Properties predicted by machine learning for possibly hypothetical materials (not first-principles results)

Calculations on glassy Sb42Te50Se8 (at.%) with ML-r2SCAN+rVV10 (remark: a learned potential made the glass) yield a ΔE_form of 0.00 eV atom⁻¹. With ML-r2SCAN+rVV10 with HSE06 band edges, we obtain for Tm(10-10) on NaCl(100) (remark: this method failed a lab check; 4f levels left out) an electron Schottky barrier of 1.05 eV. With ML-HSE06, we obtain for amorphous As47Ta40Y13 oxynitride with 40% N (remark: a learned potential made the glass) an estimated band gap (tail states included) of 3.17 eV. With ML-r2SCAN, we obtain for amorphous SiO2/HfO2 with an oxide layer of Th (remark: a learned potential made the glass; this method failed a lab check; the HfO2 is largely crystalline) a ΔVt of -0.413 V. Calculations on glassy (La2O3)0.51(Ga2O3)0.49 with ML-r2SCAN+rVV10 (remark: a learned potential made the glass) yield a ΔE_form of -2.93 eV atom⁻¹. With ML-r2SCAN, we obtain for dilute-limit S incorporation in bcc Cr a dissolution energy from the elemental solute of 1.29 eV. With ML-r2SCAN+rVV10 with HSE06 band edges, we obtain for Ir(001) on NaTaO3(001) (orthorhombic perovskite structure) an electron Schottky barrier of 0.83 eV. With ML-HSE06, we obtain for Ba2MgIn2P2N2 [P-1, triclinic] an estimated electronic band gap of 1.75 eV. With ML-r2SCAN+rVV10 with HSE06 band edges, we obtain for the interface between Ag(111) and MoO3(100) (molybdite structure) an electron Schottky barrier of 0.41 eV. Calculations on dilute-limit Pd incorporation in Mo with ML-r2SCAN yield a dissolution energy from the elemental solute of 0.95 eV. With ML-r2SCAN+rVV10, we obtain for amorphous Hf65Mg18Zr11Si6 oxynitride with 11% N (remark: a learned potential made the glass) a ΔE_form of -3.33 eV atom⁻¹. Calculations on the interface between TiN(001) and Ni2Si(210) (Co2Si structure) with ML-r2SCAN+rVV10 (remark: this method failed a lab check) yield an ideal work of separation (W_sep) of 2.03 J/m^2.